Surrogate-model predictions for known or invented materials (not first-principles results):

With ML-r2SCAN+rVV10, we obtain for the tetragonal NbAs (001)/rhombohedral RbHoO₂ (101̄4) interface, lattice match 2 (remark: this method failed a lab check) a work of separation of 1.3 J/m².